Estimated by a model fitted to DFT

ML-estimated r²SCAN+rVV10 gives tetragonal iron platinum (101)/monoclinic titanium monoxide (001) a work of separation per unit area of 3.06 J m-2.
ML-estimated r²SCAN+rVV10 predicts that P63/mmc Os(0001) on R3m KNO3(11-20) (remark: this method failed a lab check: work of separation) has a work of separation per unit area of 1.15 J m-2.
ML-estimated r²SCAN+rVV10 gives tetragonal zirconium monosulfide (001)/cubic SrPd<sub>2</sub> (100) a work of separation per unit area of 1.43 J m-2.
ML-estimated r²SCAN+rVV10 predicts that cubic HfRu (100)/monoclinic gadolinium niobate (110) (remark: this method failed a lab check: work of separation) has a work of separation per unit area of 2.16 J m-2.
ML-estimated r²SCAN+rVV10 predicts that cubic ruthenium aluminide (110)/cubic lead sulfide (111) (remark: this method failed a lab check: work of separation) has a work of separation per unit area of 1.05 J m-2.
ML-estimated r²SCAN+rVV10 predicts that tetragonal Zr<sub>9</sub>S<sub>2</sub> (001)/cubic palladium (100) has a work of separation per unit area of 5.08 J m-2.
ML-estimated r²SCAN+rVV10 predicts that Cmcm LaRh(010) on R-3c Al2O3(0001) (remark: this method failed a lab check: work of separation) has a work of separation per unit area of 2.27 J m-2.
ML-estimated r²SCAN+rVV10 predicts that tungsten (100) (Im-3m)/orthorhombic Pd<sub>3</sub>S (111) has a work of separation per unit area of 5.05 J m-2.